Properties predicted by machine learning (not simulated directly)

* Mo3BiS6 (P63/mcm): ML-r2SCAN B_0 71 GPa
* amorphous Sm0.6Zr0.4O1.7–ML MoSe2 interface: ML-r2SCAN with hybrid band edges (remark: a learned potential made the glass; this method failed a lab check; 4f levels left out) conduction band offset (Sm0.6Zr0.4O1.7 relative to MoSe2) 2.70 eV
* β-AlGaO3/β-AlIn0.5Ga0.5O3 heterojunction, pseudomorphic on β-Al0.25In0.5Ga1.25O3(001): an ML model of a dielectric-dependent hybrid with spin–orbit coupling (remark: this method failed a lab check) band offset CBM(β-AlIn0.5Ga0.5O3) − CBM(β-AlGaO3) -0.54 eV
* Im-3m Ta(110) on P4/nmm ThOSe(001), fit 2: ML-r2SCAN+rVV10 with HSE06 band edges (remark: this method failed a lab check) electron Schottky barrier -0.32 eV
* monolayer h-BN on 1T-TaS2: ML-r2SCAN+rVV10 unrelaxed W_sep 0.28 J/m²
* Zr2MgC (R-3m): ML-r2SCAN ΔH_f -0.51 eV per atom
* AlZn2PdSr (Imm2): ML-r2SCAN intraband plasma frequency 5.65 eV
* O impurity in Ag at T = 400 K: ML-r2SCAN Gibbs free energy of grain boundary segregation -0.42 eV
* La2NiSe3F2 (Cccm), (010) surface, from the bulk band edges: ML-r2SCAN+U IP 5.73 eV
* AuK2P (Cmcm), substitutional Sr on the Au site, in the growth limit that most favours this defect: ML-r2SCAN+rVV10 with HSE06 band edges (remark: further charges may be stable) defect formation energy at mid-gap 1.70 eV
* Al4Pd13Y6 (Im-3m): ML-r2SCAN B_0 120 GPa
* MoScN2 (C2/m): ML-r2SCAN shear modulus G 176 GPa
* AlAu2Pd3 (Cmmm), neutral Au vacancy, at the Au-rich extreme: ML-r2SCAN E_f 1.07 eV
* DyRhSe3 (Pnma): ML-HSE06 (remark: 4f levels left out) predicted bandgap energy 0.91 eV
* Au (Fm-3m), dilute Sr solute: ML-r2SCAN solution energy E_sol (elemental solute reference) -1.39 eV
* Nb3GaSi3IrC10 (F-43m): ML-r2SCAN ΔH_f 0.01 eV per atom
* HfZn2Si (P4/mmm): ML-r2SCAN B_0 126 GPa
* Zr3B2Mo2 (P4/mmm): ML-r2SCAN B_0 178 GPa
* Sr6In3O (Cmc21), (010) surface: ML-r2SCAN+rVV10 electron work function 2.70 eV
* SrAu2SiS4 (I222): ML-r2SCAN+rVV10 hole effective mass m_p* 0.46 m₀
* Fe(110) contact to ML SnS: ML-r2SCAN+rVV10 with HSE06 band edges (remark: this method failed a lab check) electron Schottky barrier 0.95 eV
* amorphous Si0.6Hf0.4O2–InAlAs2 interface: ML-r2SCAN with hybrid band edges (remark: a learned potential made the glass; this method failed a lab check) conduction band offset (Si0.6Hf0.4O2 relative to InAlAs2) 2.70 eV
* Y4CSeS2(11-3) surface (P2/m): ML-r2SCAN γ_surf 0.77 J/m²
* amorphous Cu42Ti29Si29 oxide: ML-r2SCAN+rVV10 (remark: a learned potential made the glass) density 3.85 g/cm3
* Cd4Te3Se (I-42m), temperature: 300: ML-r2SCAN average LTC at room temperature excluding isotope scattering, from r2SCAN Boltzmann transport calculations 4.1 W/m-K
* FeCa2Br6 (C2/m): ML-r2SCAN+U hole effective mass m_p* 9.1 m₀
* Mg2Pd14Te9 (I4/m): ML-r2SCAN intraband plasma frequency 2.66 eV
* AuPd2 (Pnma), paired Pd-on-Au and Au-on-Pd antisites, charge: 0: ML-r2SCAN formation energy of a pair of neighbouring anti-site defects 0.28 eV
* Au2SiP(010) surface (Pbca): an ML model of the study of adsorption in HSE06 (starting from r2SCAN's structures) HSE06 adsorption energy of OH -0.47 eV
* Sr4As2Se (I-42d), (110) surface: ML-RPBE DFT-RPBE adsorption energy E_ads of H 0.42 eV
* Au2ReTi2Ta (P3m1): ML-r2SCAN ΔH_f -0.30 eV per atom
* Na on diamond(110): ML-r2SCAN with HSE06 band edges (remark: this method failed a lab check) electron Schottky barrier 3.69 eV